{"formula": "Nd2Ni2O5", "sg": "No. 84", "xc": "ML-r2SCAN+U", "zero-point energy (ZPE) [meV per atom]": 61.9}